At the ML-r²SCAN level, Rb2Zr(PO4)2 [P-3] shows a valence-band hole effective mass of 15.5 m_0.
According to ML-r2SCAN+rVV10, PaOsBr5 [P21/m] has a valence-band hole effective mass of 8.1 m_0.
At the ML-r²SCAN level, FrCs3Li2Al2F12 [R-3] shows a valence-band hole effective mass of 20.6 m_0.
At the ML-r2SCAN+rVV10 level, SrZr2O5 [P-3] shows a valence-band hole effective mass of 3.6 m_0.
According to ML-r2SCAN+rVV10, Ra2HfS4 [P21/m] has a valence-band hole effective mass of 1.47 m_0.
According to ML-r2SCAN+rVV10, C18H13AgFN [P-1] has a valence-band hole effective mass of 7.2 m_0.
At the ML-r²SCAN level, RbAm2(TeO3)F5 [P21/c] shows a valence-band hole effective mass of 27.1 m_0.
According to ML-r2SCAN+rVV10, C15H14BrNO4 [P1] has a valence-band hole effective mass of 10.3 m_0.
At the ML-r2SCAN+rVV10 level, Cd3SbTe2I2Cl3 [P1] shows a valence-band hole effective mass of 1.17 m_0.
At the ML-r²SCAN level, K2C2O4 [Pbam] shows a valence-band hole effective mass of 4.1 m_0.
At the ML-r2SCAN+U level, PaNbTiO6 [P-31c] shows a valence-band hole effective mass of 3.3 m_0.
According to ML-r2SCAN+rVV10, HgCdSe2 [Pmn21] has a valence-band hole effective mass of 0.69 m_0.